Calculated results with some random noise added

When As on Si's site next to Te on Si's site in diamond cubic Si (Fd-3m) is calculated with approximate HSE06 hybrid DFT, the (2+/1+) defect level above the top of the valence band is 0.03 eV.